Output of a DFT surrogate for possibly hypothetical materials (not first-principles results):

compound; functional; remark; result
SiGe/amorphous Ho0.7Hf0.3O1.65 interface; ML-r2SCAN with hybrid band edges; "a learned potential made the glass; this method failed a lab check; 4f levels left out"; ΔE_c (Ho0.7Hf0.3O1.65 minus SiGe) 2.08 eV
GaN/amorphous Zn0.6Ti0.4O1.02N0.25 interface; ML-r2SCAN with hybrid band edges; "a learned potential made the glass; this method failed a lab check"; ΔE_c (Zn0.6Ti0.4O1.02N0.25 minus GaN) 0.63 eV